Estimated by a model fitted to DFT

When Mn interstitial in charge state +2 in HfO2 (polar orthorhombic) is calculated with ML-estimated r2SCAN, the energy barrier for diffusion (excluding formation) is 2.76 eV.
When a single Al vacancy adjacent to In at a site normally held by Al in w-AlN is calculated with ML-estimated HSE06, the pair binding energy (In_Al(0) + v_Al(-2) → In_Al–v_Al(-2)) is 0.16 eV.
When interstitial K beside a C atom occupying an O site in β-Ga2O3 is calculated with ML-HSE06, the binding energy (positive if they attract) (C_O(0) + K_i(+1) → C_O–K_i(+1)) is 0.06 eV.
When Si on In's site next to interstitial Li in zinc-blende InP is calculated with ML-HSE06, the stabilization energy of the pair in Si_In(+1) + Li_i(+1) → Si_In–Li_i(+2) is -0.4 eV.
When a lithium interstitial beside aluminum substituting for silicon in β-Si3N4 is calculated with ML-HSE06, the binding energy (positive if they attract) (Al_Si(-1) + Li_i(-1) → Al_Si–Li_i(-2)) is -0.27 eV.
When a complex of La on the Ga site and an O_As substitution in zinc-blende GaAs is calculated with ML-predicted HSE06 (remark: shallow levels aren't counted), the ε(+1/-1) referenced to the valence band edge is 0.89 eV.
When the nearest-neighbour pair of a single O atom replacing Ge and the Zn_Ge substitutional defect in germanium is calculated with surrogate HSE06, the energy released by the reaction O_Ge(+2) + Zn_Ge(-2) → O_Ge–Zn_Ge(0) is 1.98 eV.
We ran surrogate HSE06 hybrid DFT on a complex of an interstitial vanadium atom and an interstitial N atom in diamond (C) and found that its association energy (EF = Ev + Eg/2, positive = bound) is 4.08 eV.